Surrogate-model predictions

compound	theory	ideal work of separation [J m⁻²]
Gd2BiO2(101) grown on TaB2(10-11)	ML-estimated r2SCAN+rVV10	1.5
MoN(10-10) grown on PtSi(100)	ML-estimated r2SCAN+rVV10	2.83